1. monoclinic As2Au6Sn in C2/m: ML-HSE06 predicted Eg 0.00 eV
2. tetragonal AlGa2Fe6B6 in I-4m2: ML-r2SCAN plasma frequency 2.02 eV
3. monoclinic Y2CoGe2N4 in C2/c: ML-r2SCAN incompressibility 132 GPa
4. crystalline Nb3ZrC4 gate electrode on ZrO2: ML-r2SCAN (remark: a learned potential made the glass; this method failed a lab check) effective gate work function φm,eff 4.02 eV
5. a-La0.67Nb0.33O1.83: ML-r2SCAN+rVV10 (remark: a learned potential made the glass) mass density (ρ) 5.81 g/cm³
6. AuGa2 on AlGaN2(0001): ML-r2SCAN interfacial energy 1.24 J/m2
7. tetragonal Os3Ga2Ge3 in P-4n2: ML-r2SCAN electron effective mass 1.41 m_e
8. tetragonal CaHgCd2Se4 in I-42m, Ga in an interstitial position: an ML model of the study of a defect (r2SCAN+rVV10, against HSE06's band edges) (remark: further charges may be stable) defect formation energy for a midgap Fermi level, minimized over the allowed atomic chemical potentials 1.06 eV
9. orthorhombic ordered Sn0.5Ge0.5O2 in Cmmm, H in an interstitial position: an ML model of the study of a defect (r2SCAN, against HSE06's band edges) (remark: further charges may be stable) defect formation energy for a midgap Fermi level, minimized over the allowed atomic chemical potentials -0.34 eV
10. a-Te0.34As0.31Ge0.29Se0.06: ML-r2SCAN+D3 (remark: a learned potential made the glass) predicted Eg (without band tails) 1.07 eV
11. Cs2K3TlF6 in C2/m, at 300 K: ML-r2SCAN lattice contribution to thermal conductivity in the isotopically pure limit 0.80 W/m-K
12. rhombohedral Nd4Si3S12 in R3c: ML-r2SCAN incompressibility 60 GPa
13. trigonal Ca2LaSb3Rh3 in P-3m1: ML-r2SCAN heat of formation -0.95 eV atom⁻¹
14. tetragonal GeTi4N4 in I4/m, neutral N vacancy, μ_N at the N-rich limit: ML-r2SCAN defect formation enthalpy ΔHf 2.88 eV
15. tetragonal MnRuIr2 in P4/mmm: ML-r2SCAN elastic shear modulus 177 GPa
16. Na2La(CO3)(AsO4) in P21: ML-r2SCAN predicted Eg 4.77 eV
17. a-Te0.51As0.3Ge0.19: ML-r2SCAN+rVV10 (remark: a learned potential made the glass) formation energy per atom 0.08 eV atom⁻¹
18. Ba3MgSb2O9 in P63/mmc, N on O's site: ML-HSE06 (remark: further charges may be stable) acceptor ionization energy (0/-1) 2.07 eV
19. monolayer WSi2N4 on Au(110): ML-r2SCAN+rVV10 with HSE06 band edges (remark: this method failed a lab check) n-type Schottky barrier 1.26 eV
20. monoclinic Na2SnSO2 in C2/m: ML-r2SCAN ε(0) 10.0
21. orthorhombic CaB2C6 in Amm2: ML-r2SCAN electron effective mass 0.31 m_e
22. orthorhombic Sc2CoGe in Amm2: ML-r2SCAN elastic shear modulus 46.4 GPa
23. BeSiO3 in Aem2: ML-r2SCAN mh 3.01 m_e
24. rhombohedral PbCdF6 in R-3, T = 300 K: ML-r2SCAN+U lattice contribution to thermal conductivity in the isotopically pure limit 2.08 W/m-K
25. tetragonal Mg2WRh3 in P4/mmm: ML-r2SCAN heat of formation -0.39 eV atom⁻¹
26. monoclinic C2H8F2O7V2Zn2 in P21: ML-r2SCAN+U+rVV10 mh 12.7 m_e
27. tetragonal La3YHf4S4O10 in P-4m2: ML-r2SCAN mh 1.08 m_e
28. monoclinic Li3BN2 in P21/c, N-on-B antisite: ML-HSE06 (remark: further charges may be stable) acceptor ionization energy (0/-1) 3.59 eV
29. Bi4GeTe6Se in P-3m1, (0001) surface: ML-RPBE RPBE ΔE_ads(*H) 0.91 eV
30. NaAlP2S6 in P-31c, N on S's site: ML-HSE06 (remark: further charges may be stable) acceptor ionization energy (0/-1) 1.01 eV
31. (001) orthorhombic Li2GaCoTi2O8 surface in P212121: ML-RPBE E_ads of CO (RPBE) -0.72 eV
32. orthorhombic Sr5Nb2O10 in Cmc21: ML-HSE06 optical dielectric constant 3.58